Crystal & Symmetry & System & Theory & Remark & Ionization energy [eV] \\
\hline
InAs$_2$NO$_9$ & P2$_1$/c, monoclinic & (100) surface plane & ML-DFT-r2SCAN & - & 8.53 \\
C$_{12}$H$_{25}$NO$_{13}$ & P1, triclinic & (11-1) surface plane & ML-r²SCAN+rVV10 & - & 6.16 \\
Gd$_2$ZnO$_4$ & C2/m, monoclinic & (20-1) surface plane & ML-r²SCAN+rVV10 & - & 5.94 \\
magnesium germanium nitride & I-42d, tetragonal & (110) surface plane & ML-r²SCAN+rVV10 & - & 5.62 \\
Rb$_2$CaThSe$_4$ & P2/m, monoclinic & (001) surface plane & ML-r²SCAN+rVV10 & - & 2.23 \\
K$_3$NaMgNp$_2$S$_7$ & C2/m, monoclinic & (010) surface plane & ML-r²SCAN+rVV10 & - & 3.99 \\
C$_{13}$H$_{15}$NO$_3$ & Cc, monoclinic & (22-1) surface plane & ML-r²SCAN+rVV10 & - & 5.42 \\
lithium calcium hexafluoroaluminate (LiCAF) & - & (10-12) surface plane & ML-r²SCAN+rVV10 & - & 8.81 \\
Mg15ZnNb32O96 & C2 & (001) surface & ML-DFT-r2SCAN & - & 7.05 \\
ScI$_3$Cl & C2/m, monoclinic & (11-1) surface plane & ML-r²SCAN+rVV10 & - & 6.55 \\
Ag$_2$ScAlZr$_2$Te$_8$ & P222$_1$, orthorhombic & (001) surface plane & ML-DFT-r2SCAN & - & 5.32 \\
Ni$_7$Al$_2$O$_{10}$ & P-1, triclinic & (1-13) surface plane & ML-DFT-r2SCAN & - & 4.82 \\
Ba$_3$SiO$_4$(O$_2$) & C2/c, monoclinic & (11-2) surface plane & ML-DFT-r2SCAN & - & 3.83 \\
Cu$_{3}$Fe$_{4}$O$_{12}$Tm & Im-3 & (3 1 0) facet & ML-r²SCAN+U & 4f levels left out & 6.09 \\
KMgLuF$_6$ & Imm2, orthorhombic & (110) surface plane & ML-DFT-r2SCAN & - & 8.06 \\
Ba$_7$In$_2$O$_{10}$ & P-1, triclinic & (11-2) surface plane & ML-DFT-r2SCAN & - & 3.43 \\
Ba$_2$Zn$_3$Ag$_6$Hg$_3$Se$_{11}$ & P2$_1$/c, monoclinic & (001) surface plane & ML-DFT-r2SCAN & - & 5.24 \\
silver pertechnetate & I4$_1$/amd, tetragonal & (001) surface plane & ML-DFT-r2SCAN & - & 7.19 \\
cadmium metagermanate & P4$_2$/mmc, tetragonal & (111) surface plane & ML-DFT-PBEsol & - & 6.81 \\
YScSi$_2$O$_7$ & P2/c, monoclinic & (11-1) surface plane & ML-r²SCAN+rVV10 & - & 7.06 \\
Ac(CN2)Cl & P-1 & (11-1) surface & ML-DFT-r2SCAN & - & 5.83 \\
AgGaHfSe4 & P4122 & (110) surface & ML-DFT-r2SCAN & - & 5.70 \\
C$_8$H$_5$BrO$_4$ & P-1, triclinic & (011) surface plane & ML-r²SCAN+rVV10 & - & 6.14 \\
(NPo)(BF4) & Pnma & (001) surface & ML-r²SCAN+rVV10 & - & 8.28 \\